Estimates for ideal, clean interfaces

| compound | method | remark | result |
|---|---|---|---|
| Ce(111)/B-terminated AlB₂(0001) interface | ML-estimated r2SCAN+rVV10 | this method has passed no lab check, and failed one on pairs that react | interface separation energy 3.95 J/m² |
| Cu₃Sn(021) [Pmmn] grown on YSi(010) [Cmcm] | ML-estimated r2SCAN+rVV10 | - | work of separation per unit area 2.36 J/m² |
| SrPd₅(101̄0) [P6/mmm] grown on Ag₃Sn(100) [Pmmn] | ML-estimated r2SCAN+rVV10 | - | work of separation per unit area 2.82 J/m² |
| Ir(111) on CaO(110) (rock salt structure) | ML-estimated r2SCAN+rVV10 | this method failed a lab check: a work of adhesion's change between two substrates | interface separation energy 1.67 J/m² |
| Fddd RuAl2(001) on P63/mmc MoTe2(0001) | ML-estimated r2SCAN+rVV10 | - | work of separation per unit area 0.76 J/m² |
| TiB(001) [Pnma] grown on Cu₃VS₄(110) [P4̄3m] | ML-estimated r2SCAN+rVV10 | this method failed a lab check: work of separation | work of separation per unit area 2.4 J/m² |
| TaRuSb(110) [F4̄3m] grown on CaBr₂(110) [Pnnm] | ML-estimated r2SCAN+rVV10 | - | work of separation per unit area 0.76 J/m² |
| La(001)/AlF₃(112̄0) interface | ML-estimated r2SCAN+rVV10 | this method failed a lab check: a work of adhesion's change between two substrates | interface separation energy 0.65 J/m² |